Task: estimate the ML-r²SCAN+rVV10 result for a pair of Sn_Te and Te_Sn antisite defects in SnTe (Cmcm) (charge: 0).
Answer: swap energy ΔE_swap for two nearby atoms 1.6 eV

Q: What does ML-r²SCAN+rVV10 give for the (210) surface plane of SrSO4 (Pnma)?
A: The ionization potential is 7.6 eV.

Task: estimate the ML-HSE06 + SOC result for the ZnSeTe (Te content 56.25%)/InAlAs (In content 37.5%) heterojunction, coherently strained to (001)-oriented CdSe (remark: this method failed a lab check).
Answer: valence band step from In0.375Al0.625As to ZnSe0.4375Te0.5625 -0.1 eV

Task: estimate the ML-r²SCAN+rVV10 with HSE06 band edges result for a rock-salt lithium fluoride (100)/monoclinic gallium(III) selenide (010) junction, fit 2.
Answer: valence band step from Ga2Se3 to LiF -4.9 eV

Task: estimate the ML-r²SCAN+rVV10 on a learned potential's paths result for diffusion of interstitial As in Sr2Cu6As5 (I4/mmm) (path: the easiest).
Answer: activation barrier for hopping 0.4 eV

Task: estimate the ML-HSE06 result for Cu2CdTe3O8F2 (P-1).
Answer: predicted band gap Eg 3.9 eV

Task: estimate the ML-r²SCAN+rVV10 result for K8Rb4S3Br6 (Pc).
Answer: modulus of rigidity (G) 8 GPa

Q: What does ML-r2SCAN give for VRh3 on gallium phosphide (100)?
A: The interfacial energy is 0.2 J/m^2.